A fitted model's guesses for possibly hypothetical materials (not calculations):

At the ML-r2SCAN+rVV10 level, Sr2IrP in Amm2 shows a cohesive energy (E$_{coh}$) of 4.56 eV per atom. At the ML-r²SCAN level, YCo$_{4}$Ir in Cmmm, orthorhombic shows a lowest plasmon energy of 12.6 eV. At the ML-r2SCAN+U level, V4Cr6Cd3O18 in Pmn21 shows an energy gain of the FM state over the most stable alternative spin configuration of -14 meV per magnetic atom. At the ML-r2SCAN+rVV10 with HSE06 band edges level, the orthorhombic perovskite SrRuO$_{3}$(010)/hexagonal CaIn$_{2}$P$_{2}$(0001) interface (remark: this method failed a lab check) shows a p-SBH of 0.06 eV. According to ML-r²SCAN, Cd$_{4}$Ta$_{2}$O$_{9}$ in P6$_{3}$/m, hexagonal has a predicted band gap including spin-orbit coupling of 2.89 eV. At the ML-r²SCAN level, Ag2In2TeS3 in C2 shows a polaron effective mass m$_{p}$* (holes) of 0.46 m₀. According to ML-r²SCAN, Hf$_{3}$Ag$_{4}$Se$_{8}$ in Pbam, orthorhombic has a speed of longitudinal sound waves of 3.21 km/s. At the ML-r²SCAN level, HfZrNO in Pban, orthorhombic shows an interband ε$_{2}$ at 1.25 eV of 13.7. At the ML-r2SCAN+rVV10 level, Y$_{2}$As in Cmcm, orthorhombic shows an imaginary part of the dielectric constant at a wavelength of 633 nm of 10.7. At the ML-r2SCAN+rVV10 level, GaLuN2 in I-42d shows a constant-volume specific heat (Cv, 298 K) of 0.278 J/(g K). According to ML-r²SCAN, LaGa$_{7}$Sn$_{2}$Pd in Fmmm, orthorhombic has an absorption cross section per particle volume (C$_{abs}$/V) for a small sphere immersed in water, 700 to 1350 nm of 2.35 μm²/μm³. According to ML-r²SCAN, CrTiSbTe4 in R-3m has a formation enthalpy with spin-orbit coupling of -0.47 eV per atom. At the ML-r2SCAN shifted to the HSE06 gap + SOC level, FrLi$_{2}$Cl$_{3}$ in Pbcn, orthorhombic shows a real part of the refractive index for E ∥ c at 589 nm of 1.66. At the ML-r²SCAN level, CaCuGe2O6 in P21/c (at 300 K) shows a lattice contribution to the thermal conductivity with 100 nm grains of 2.86 W m⁻¹ K⁻¹. According to ML-r2SCAN+rVV10 with HSE06 band edges, a thulium substitutional on tellurium in Ta$_{6}$O$_{13}$(TeO$_{3}$)$_{2}$ in P6$_{3}$/m, hexagonal (in the growth that favours it most) (remark: further charges may be stable) has an E$_{form}$ at the VBM (q = +2) of -1.71 eV. According to ML-r2SCAN+rVV10, Ba$_{8}$ZnTe$_{4}$S$_{3}$ in R-3m, rhombohedral has an interband ε$_{2}$ at 1 eV of 5.53.